Surrogate-model predictions

With ML-estimated HSE06, we obtain for the nearest-neighbour pair of one Cl atom in place of a host N atom and a single W atom replacing Al in wurtzite AlN in P63mc (remark: shallow levels aren't counted) a position of the +5/+4 level above the VBM of 0.75 eV.

Calculations on Hf on Ga's site next to Ta on Ga's site in hexagonal GaN with surrogate HSE06 (remark: shallow levels aren't counted) yield a +3/+2 ionization level above the VBM of 1.95 eV.

With estimated HSE06, we obtain for the first-neighbour pair formed by the O vacancy and the Sn_Si substitutional defect in quartz (SiO2) in P3221 (remark: shallow levels aren't counted) a location of ε(0/-1) above the valence band edge of 6.23 eV.

Calculations on a complex of the Nb-on-Hf substitution and Cd occupying one Hf site at nearest-neighbour separation in monoclinic HfO2 with estimated HSE06 (remark: shallow levels aren't counted) yield a -1/-2 level relative to the VBM of 4.27 eV.

Calculations on substitutional Re on the Hf site paired with the Al-on-Hf substitution at nearest-neighbour distance in HfZrO4 in Pc (an ordered alloy) with ML-estimated HSE06 (remark: shallow levels aren't counted) yield a thermodynamic charge transition level (+3/+2) from the valence band of 0.54 eV.

Calculations on the Be_Zr-Mg_Zr pair in monoclinic ZrO2 in P21/c with ML-HSE06 (remark: shallow levels aren't counted) yield a transition level above valence band (-1/-2) of 1.62 eV.